Learned estimates of DFT results.

1. (001)-oriented Bi2RhSr surface (No. 129): ML-r2SCAN work function 4.2 eV
2. Ta0.9Zr0.1O2.45/1L-MoSe2: ML-r2SCAN with hybrid band edges (remark: a learned potential made the glass; this method failed a lab check) electron barrier 0.7 eV
3. ScP–AlGaN2(0001) interface: ML-r2SCAN with HSE06 band edges (remark: this method failed a lab check) electron barrier 1.9 eV
4. Mg3BaO4 (No. 190): ML-r2SCAN electronic permittivity by r2SCAN 3.3
5. amorphous Ho0.7Mg0.3Se1.35 on Si3Ge: ML-r2SCAN with hybrid band edges (remark: a learned potential made the glass; this method failed a lab check; 4f levels left out) electron barrier 1.3 eV
6. C7H10Se2O5 (P21): ML-r2SCAN+rVV10 hole mass 6 m_e
7. (11-1)-oriented Ru2Mg3O9 surface (No. 2): ML-r2SCAN ionization potential 6.4 eV
8. AlCaY (No. 148): ML-r2SCAN estimated band gap 0.0 eV
9. amorphous Sn62Mg25Al13 oxide: ML-r2SCAN+rVV10 (remark: a learned potential made the glass) density 5.6 g/cm³
10. trigonal Cs2PtC2(10-10)/rhombohedral RbLaSe2(0001): ML-r2SCAN+rVV10 with HSE06 band edges valence offset (film less substrate) 1.3 eV
11. Cu6La5 (No. 65): ML-r2SCAN shear modulus 11 GPa
12. Mg3In15As14P3 (P4/mnc): ML-r2SCAN+rVV10 mean electron mass 0.06 electron masses
13. (0001)-oriented Al2MgB2O7 surface (No. 155), from the bulk band edges: ML-HSE06 ionization potential 6.9 eV
14. InGe5Te2S6 (C2/m): ML-HSE06 estimated band gap 0.0 eV
15. MgCsSbTe3 (No. 36): ML-r2SCAN and r2SCAN+rVV10 electronic permittivity 9
16. Au8Nb5Ti15C12 (No. 44), neutral vacancy on the carbon sublattice, at the C-rich extreme: ML-r2SCAN defect formation energy 2.0 eV